formula & symmetry & functional & plasma frequency along the direction where it is lowest [eV] \\
\hline
orthorhombic CoIr$_{2}$Ba & Pmmn, #59 & ML-r2SCAN & 0.59 \\
monoclinic Pt$_{2}$Co$_{2}$Fe & P2/m, #10 & ML-r2SCAN & 5.00 \\